Surrogate-model predictions

crystal & symmetry & system & method & result \\
\hline
rock-salt MgO & - & Cl on O's site next to Mn on Mg's site & surrogate HSE06 & binding energy (Fermi level at the valence band's top) -1.06 eV \\
hexagonal GaN & - & Si on Ga's site next to interstitial Be & estimated HSE06 & binding energy with the Fermi level at mid-gap -0.97 eV \\
silicon & - & 1NN complex of one Cr atom in an interstitial position with Se at a site normally held by Si & ML-estimated HSE06 & complex binding energy with E_F at mid-gap 0.54 eV \\
diamond-cubic Ge & - & Ga_Ge-Te_Ge pair & ML-predicted HSE06 & binding energy (positive if they attract) (Fermi level at the valence band's top) 0.83 eV \\
alpha-Al2O3 & R-3c & Re occupying one Al site adjacent to H at an interstitial site & ML-predicted HSE06 & complex binding energy, Re_Al(+2) + H_i(+1) → Re_Al–H_i(+3) -0.71 eV \\
baddeleyite-type HfO2 & - & single La atom replacing Hf directly beside a single N interstitial & ML-estimated HSE06 & complex binding energy with E_F at the conduction band's bottom -0.17 eV \\
3C-SiC & - & P on C's site next to interstitial Co & ML-predicted HSE06 & binding energy for E_F pinned at mid-gap -0.48 eV \\
low quartz (SiO2) & - & F_O-Li_Si complex & estimated HSE06 & binding energy associated with F_O(+1) + Li_Si(-1) → F_O–Li_Si(0) 3.43 eV \\
Hf0.5Zr0.5O2 in hafnia's polar orthorhombic form, with Hf and Zr in alternate (001) planes & - & La on Zr's site next to Li on Zr's site & ML-HSE06 & pair binding energy at total charge -2 0.67 eV \\
β-Si3N4 & - & nearest-neighbor pair of a P_N substitution and iron in place of one silicon atom & ML-estimated HSE06 & energy lowering upon pairing, Fe_Si(0) + P_N(+1) → Fe_Si–P_N(+1) 2.16 eV \\
2H-MoS2 & - & single Sn atom replacing Mo and an interstitial K atom side by side & ML-predicted HSE06 & energy released by the reaction Sn_Mo(-1) + K_i(+1) → Sn_Mo–K_i(0) 0.51 eV \\
ZB GaAs & - & extra Li atom between lattice sites immediately neighbouring an extra H atom between lattice sites & ML-predicted HSE06 & Fermi-level-dependent binding energy at mid-gap 0.34 eV \\